The following values are all machine-learning estimates of the named functional's results, rather than calculations or measurements. Some random noise has been added.

We consider a complex of an extra S atom between lattice sites and interstitial Ru at nearest-neighbour separation in germanium (remark: all defects neutral), for which the ML-estimated HSE06 pair binding energy is 0.8 eV.
ML-estimated r2SCAN+rVV10 | rock salt-type TiN(110) covered first with 3.2 Si atoms per square nanometre and then with Co(0001) (remark: this method has passed no lab check, and failed one on pairs that react) | film-substrate work of separation (including relaxation, with the impurity remaining on the surface where it is more stable) | 2.9 J/m²
Modelling the nearest-neighbour pair of Zn at a site normally held by Ge and an extra Fe atom between lattice sites in SiGe with ML-estimated HSE06, one finds that the pair stabilization energy (energy saved by combining two neutral defects into a neutral complex) is about 1.7 eV.
For an interstitial Cr atom captured by a vacant lattice site in silicon, the ML-estimated HSE06 complex binding energy (sum of the two neutral formation energies minus that of the neutral pair) is 3.0 eV.
If you need the trap binding energy (last interstitial only, all species neutral, positive if trapped) for an interstitial B atom bound to a vacancy decorated with three P on adjacent substitutional sites in silicon, ML-estimated HSE06 gives 4.73 eV.
With exchange and correlation described by ML-estimated r2SCAN, the energy of segregation (dopant at the optimal interface site minus dopant in the semiconductor) for the Cl_i defect at an interface site in the ZrW2 (relaxed from COD 1540828)/Si(111) stack (remark: an idealized interface) is -3.55 eV.
In the ML-estimated HSE06 description of the 1NN complex of a single Bi atom replacing O with an interstitial Mo atom in Cu2O (Pn-3m), the pair binding energy (neutral charge states, negative if unbound) is 1.60 eV.
The ML-estimated HSE06 value of the defect-pair binding energy for the Ta-on-W substitution adjacent to Si occupying one W site in WSe2 (P63/mmc) (remark: all defects neutral) is 0.07 eV.
For reference, the ML-estimated HSE06 pair binding energy (energy of the isolated neutral defects minus that of the neutral pair) for the Na_i defect with C at an interstitial site as its nearest neighbour in ZnO (P63mc) is 1.59 eV.
The ML-estimated r2SCAN value of the segregation energy (dopant energy at the best interface site minus that inside the semiconductor) for an extra Ru atom between lattice sites placed at the amorphous Ga0.9Al0.1O1.5-on-Si(001) interface (remark: an idealized interface; a learned potential made the glass) is -0.12 eV.
For the La5Si3/Ge(111) heterointerface hosting an extra Ti atom between lattice sites (remark: an idealized interface), we find the ML-estimated r2SCAN interfacial segregation energy (energy at the preferred interface site, taking the semiconductor interior as zero) to be -2.24 eV.
Modelling one vanadium atom in an interstitial position sitting between the Zr5Ge3 film and the Si(111) surface (remark: an idealized interface) with ML-estimated r2SCAN, one finds that the solute segregation energy (energy with the dopant at its preferred interface site less that with it in the semiconductor) is about -2.9 eV.
With the ML-estimated HSE06 functional, the pair stabilization energy (energy saved by combining two neutral defects into a neutral complex) for the nearest-neighbour configuration of the W-on-Sc substitution and an empty O lattice site in bixbyite Sc2O3 works out to -0.2 eV.
Result for the nearest-neighbour pair of the Ta_i defect and a single Be atom replacing Ge in germanium, ML-estimated HSE06 level, pair binding energy (neutral charge states, negative if unbound): about 2.0 eV.
As for B on a host lattice site at an interface site in the Ca2N (relaxed from COD 2200084)/Si(111) stack (remark: an idealized interface), the bulk-to-interface transfer energy (dopant energy at the best interface site minus that in the semiconductor) with ML-estimated r2SCAN comes out at -0.8 eV.
Estimated complex binding energy (sum of the two neutral formation energies minus that of the neutral pair) for an extra Ni atom between lattice sites next to a single Sc interstitial in hafnon, HfSiO4 (ML-estimated HSE06): 0.8 eV.
The short answer is that the ML-estimated r2SCAN interfacial work of separation (both surfaces relaxed, impurity retained by the one that binds it more strongly) for Sr(111) on Al-ended Ti2AlC(0001) (211 MAX structure) with 9.6e14 S atoms per square centimetre trapped beneath the film (remark: not checked against measurements) is 0.7 J/m2.
In ML-estimated HSE06, the defect-defect binding energy associated with the Li interstitial and an extra Au atom between lattice sites in adjacent positions in the rutile SnO2 lattice (remark: all defects neutral) is 1.6 eV.
